Machine-learning estimates, not calculations

Task: estimate the ML-estimated r²SCAN+rVV10 result for a hexagonal Pm(0001)/A15 Nb3Au(111) junction.
Answer: separation work 3.17 J m⁻²

Q: What does ML-estimated r²SCAN+rVV10 give for a cubic La(100)/MAX-phase V2GaC(0001) junction?
A: The separation work is 3.01 J m⁻².